Estimates from a network trained on simulations for real and hypothetical materials

## MnV₂Se₄ [C2/m], substitutional silicon on the vanadium site (Si_V)
an ML model of the study of a defect (r²SCAN+rVV10, against HSE06's band edges, with one trapped carrier's self-interaction removed) results
remark: further charges may be stable
ΔHf of the defect at EF = E_VBM + Eg/2 in its most favorable growth limit: 1.21 eV

## ordered InAs₀.₈₇₅P₀.₁₂₅ [F4̄3m], substitutional iron on the indium site (FeIn), under the most favorable growth conditions for the defect
ML-r²SCAN+rVV10 with HSE06 band edges results
remark: further charges may be stable
energy of defect formation with the Fermi level at the gap centre: 1.39 eV

## MgF₂ (magnesium fluoride) [Fd3̄m], missing magnesium atom (VMg), under the most favorable growth conditions for the defect
ML-r²SCAN with HSE06 band edges results
remark: further charges may be stable
energy of defect formation with the Fermi level at the gap centre: 0.56 eV

## GdNbO₄ (gadolinium niobate) [P2/c], substitutional titanium on the niobium site (TiNb), under the most favorable growth conditions for the defect
ML-r²SCAN with HSE06 band edges results
remark: further charges may be stable
energy of defect formation with the Fermi level at the gap centre: -0.40 eV

## Sr₂In₂Se₅ [Ima2], missing strontium atom (VSr), under the most favorable growth conditions for the defect
ML-r²SCAN with HSE06 band edges results
remark: further charges may be stable
energy of defect formation with the Fermi level at the gap centre: 1.18 eV

## Y2(CN2)3 [R-3c], interstitial H, in the growth that favours it most
ML-r²SCAN with HSE06 band edges results
remark: further charges may be stable
energy of defect formation with the Fermi level at the gap centre: 1.53 eV

## BN [F-43m], V on B's site
an ML model of the study of a defect (r²SCAN, against HSE06's band edges) results
remark: further charges may be stable
ΔHf of the defect at EF = E_VBM + Eg/2 in its most favorable growth limit: 5.62 eV

## ordered AlSb₀.₅P₀.₅ [I4̄2d], interstitial hydrogen (Hᵢ)
an ML model of the study of a defect (r²SCAN, against HSE06's band edges) results
remark: further charges may be stable
ΔHf of the defect at EF = E_VBM + Eg/2 in its most favorable growth limit: 1.75 eV

## Sn₂O(SO₄) (tin(II) oxysulfate) [P4̄2₁c], substitutional antimony on the tin site (SbSn), under the most favorable growth conditions for the defect
ML-r²SCAN with HSE06 band edges results
remark: further charges may be stable
energy of defect formation with the Fermi level at the gap centre: 0.85 eV

## BeCdSn₂As₄ [I4̄], arsenic self-interstitial (Asᵢ)
an ML model of the study of a defect (r²SCAN, against HSE06's band edges) results
remark: further charges may be stable
ΔHf of the defect at EF = E_VBM + Eg/2 in its most favorable growth limit: 2.54 eV

## Ba₂YSbO₆ [Fm3̄m], substitutional carbon on the antimony site (CSb), under the most favorable growth conditions for the defect
ML-r²SCAN with HSE06 band edges results
remark: further charges may be stable
energy of defect formation with the Fermi level at the gap centre: 2.61 eV

## ordered Mg₀.₂₅Zn₀.₇₅Se [P4̄3m], zinc self-interstitial (Znᵢ), under the most favorable growth conditions for the defect
ML-r²SCAN with HSE06 band edges results
remark: further charges may be stable
energy of defect formation with the Fermi level at the gap centre: 1.42 eV